compound	method	remark	ΔEf [eV per atom]
melt-quenched amorphous La-Hf-Ba-O (cation ratio La:Hf:Ba = 78:18:4)	ML-r2SCAN+rVV10	a learned potential made the glass	-3.68
a-Ni-Pb-Al-Si (16 at.% Pb, 15 at.% Al and 7 at.% Si, balance Ni)	ML-r²SCAN	a learned potential made the glass	-0.16
melt-quenched amorphous zirconium scandium boron oxide (Zr0.65Sc0.3B0.05O1.825)	ML-r2SCAN+rVV10	a learned potential made the glass	-3.66
melt-quenched amorphous boron zinc silicon oxide (B0.6Zn0.23Si0.17O1.47)	ML-r2SCAN+rVV10	a learned potential made the glass	-2.42
melt-quenched amorphous aluminum zirconium lanthanum boron oxide (Al0.5Zr0.31La0.14B0.05O1.655)	ML-r2SCAN+rVV10	a learned potential made the glass	-3.43
melt-quenched amorphous tantalum aluminum calcium oxide (Ta0.65Al0.27Ca0.08O2.11)	ML-r2SCAN+rVV10	a learned potential made the glass	-3.10
amorphous Ti55Al39Ta6 oxide	ML-r2SCAN+rVV10	a learned potential made the glass	-3.25
amorphous Zn39In33Al28 oxide	ML-r2SCAN+rVV10	a learned potential made the glass	-2.12